A fitted model's guesses (not simulated directly)

formula; method; remark; VBO (film relative to the substrate) [eV]
Si3Ge(112) (P-4m2) [diamond structure (110)] deposited on Sc2O2S(0001) (P6_3/mmc); ML-r2SCAN+rVV10 with HSE06 band edges; -; 2.02
SrS(100) (Fm-3m) deposited on PbTi3O7(001) (P2_1/m); ML-r2SCAN+rVV10 with HSE06 band edges; -; 0.90
P-4m2 AlInP2(100) [zincblende (110)] on Pnma Sr2Si(100); ML-r2SCAN+rVV10 with HSE06 band edges; -; -0.74
InAs(111)A (F-43m) deposited on Sm2O2S(0001) (P-3m1), fit 2; ML-r2SCAN+rVV10 with HSE06 band edges; 4f levels left out; 2.03